Properties predicted by machine learning for materials that may not exist (not simulated directly):

When Ca9Hf5Sn4N18 (space group #12) is calculated with ML-r2SCAN+rVV10, the shear elastic modulus is 119 GPa.

When Ca and Ge on each other's sites in CaGe2O5 (space group Pbam) (charge: 0) is calculated with ML-r2SCAN meta-GGA, the E_f (close antisite pair) is 5.11 eV.

When Zr2MgCo5B2 (space group P4/mbm) is calculated with ML-r2SCAN meta-GGA, the unscreened plasma frequency is 2.37 eV.

We ran ML-r2SCAN+rVV10 on Am6OsO12 (space group #148) and found that its enthalpy of formation is -2.96 eV per atom.

When the PbSn0.5Ti0.5O3–SrSnO3 heterointerface, coherently strained to (001)-oriented PrScO3 is calculated with an ML model of a dielectric-dependent hybrid+SOC (remark: this method failed a lab check), the conduction band offset Ec(SrSnO3) − Ec(PbSn0.5Ti0.5O3) is -0.17 eV.

When Mg(0001) in contact with SrHfO3(001) (orthorhombic perovskite structure) is calculated with ML-r2SCAN+rVV10 with HSE06 band edges, the electron Schottky barrier is 1.10 eV.

We ran ML-r2SCAN meta-GGA on the neutral Va(Ac) defect in Ac3Ge6N11 (space group #100) (in the actinium-rich limit) and found that its formation enthalpy is 9.22 eV.

When the AlBO3 (110) surface (space group #15) is calculated with ML-r2SCAN meta-GGA, the ΔE_F* (r2SCAN) is 1.02 eV.

We ran ML-r2SCAN+rVV10 on the CrPO2(OAg)2 (010) surface (space group #14) and found that its surface energy γ is 0.94 J/m2.

When the KGaGeSe4 (101) surface (space group #2) is calculated with ML-r2SCAN+rVV10, the surface energy γ is 0.25 J/m2.

When ML PbI2 on a PtTe electrode is calculated with ML-r2SCAN+rVV10, the unrelaxed work of separation W_sep is 0.22 J/m2.

When a-Se52Si29S19 is calculated with ML-r2SCAN+rVV10 (remark: a learned potential made the glass), the tensile modulus is 11.9 GPa.